Machine-learning estimates, not calculations

{"compound": "NbTe₂(101̄) deposited on Hf₂N₂S(011̄1)", "method": "ML-r2SCAN+rVV10", "remark": "this method failed a lab check: work of separation", "separation work [J/m2]": 0.8}